Machine-learning estimates, not calculations

HfO2 [Pca21], S on O's site next to interstitial Cu by ML-estimated HSE06 -> binding energy (positive if they attract) (S_O(+2) + Cu_i(+2) → S_O–Cu_i(+4)) -0.29 eV